Approximate values from a learned model for possibly hypothetical materials (not first-principles results)

We ran ML-r2SCAN + spin-orbit coupling on CuBrF in P4/nmm and found that its spin-splitting parameter α of the conduction band is 0.0000 eV Å.

We ran ML-r2SCAN + spin-orbit coupling on CaMgAsBr in R-3m and found that its spin-splitting parameter α of the conduction band is 0.0000 eV Å.